Formula & Method & Result \\
\hline
Pnma BiF3(010) on P-4m2 AlInP2(100) [zincblende (110)] & ML-r2SCAN+rVV10 with HSE06 band edges & VBO (BiF$_3$ − AlInP$_2$) -3.77 eV \\
P3$_1$21 AlPO$_4$(0001)/P4mm BaTiO$_3$(210) heterostructure & ML-r2SCAN+rVV10 with HSE06 band edges & VBO (AlPO$_4$ − BaTiO$_3$) -1.96 eV \\
Fm-3m SrF2(111) on P-4m2 BeZnTe2(112) [zincblende (110)] & ML-r2SCAN+rVV10 with HSE06 band edges & VBO (SrF$_2$ − BeZnTe$_2$) -5.45 eV \\
F$\bar{4}$3m GaAs(110)/Fd$\bar{3}$m C(110) heterostructure & ML-r2SCAN+rVV10 with HSE06 band edges & VBO (GaAs − C) 0.21 eV \\
P6$_3$/mmc Sc$_2$O$_2$S(0001)/F$\bar{4}$3m GaAs(110) heterostructure, coincidence cell 2 & ML-r2SCAN+rVV10 with HSE06 band edges & VBO (Sc$_2$O$_2$S − GaAs) -1.50 eV \\
Fm$\bar{3}$m GeTe(110)/I4/m Ba$_2$CaWO$_6$(112) heterostructure & ML-r2SCAN+rVV10 with HSE06 band edges & VBO (GeTe − Ba$_2$CaWO$_6$) 3.84 eV \\
Pnma YF$_3$(010)/Fm$\bar{3}$m CaS(100) heterostructure & ML-r2SCAN+rVV10 with HSE06 band edges & VBO (YF$_3$ − CaS) -5.29 eV \\
I4/mmm PbF$_4$(001)/Fd$\bar{3}$m C(111) heterostructure & ML-r2SCAN+rVV10 with HSE06 band edges & VBO (PbF$_4$ − C) -1.31 eV \\
I222 Ag$_2$BaSnS$_4$(010)/Pm$\bar{3}$m SrTiO$_3$(110) heterostructure & ML-r2SCAN+rVV10 with HSE06 band edges & VBO (Ag$_2$BaSnS$_4$ − SrTiO$_3$) 2.40 eV \\
Pna2$_1$ ZnGeN$_2$(010)/I4$_1$/a CaWO$_4$(001) heterostructure & ML-r2SCAN+rVV10 with HSE06 band edges & VBO (ZnGeN$_2$ − CaWO$_4$) 1.84 eV \\
P6$_3$/mmc BN(0001)/Pca2$_1$ ZrO$_2$(100) heterostructure & ML-r2SCAN+rVV10 with HSE06 band edges & VBO (BN − ZrO$_2$) 1.74 eV \\
I$\bar{4}$ ZnGa$_2$Te$_4$(100)/P6$_3$/mmc Sc$_2$O$_2$S(0001) heterostructure, coincidence cell 2 & ML-r2SCAN+rVV10 with HSE06 band edges & VBO (ZnGa$_2$Te$_4$ − Sc$_2$O$_2$S) 0.03 eV \\
I4$_1$/a CaZnF$_4$(001)/Pnma LaLuO$_3$(100) heterostructure & ML-r2SCAN+rVV10 with HSE06 band edges & VBO (CaZnF$_4$ − LaLuO$_3$) -3.04 eV \\
Pnma YF$_3$(101)/F$\bar{4}$3m BeS(110) heterostructure & ML-r2SCAN+rVV10 with HSE06 band edges & VBO (YF$_3$ − BeS) -4.96 eV \\
P6$_3$mc ZnO(0001)A/P2$_1$/m V$_2$O$_5$(001) heterostructure & ML-r2SCAN+rVV10 with HSE06 band edges & VBO (ZnO − V$_2$O$_5$) 1.01 eV \\
P63/m Ca5P3O12F(11-20) on Cmcm YBr(110) & ML-r2SCAN+rVV10 with HSE06 band edges & VBO (Ca$_5$P$_3$O$_{12}$F − YBr) -4.35 eV \\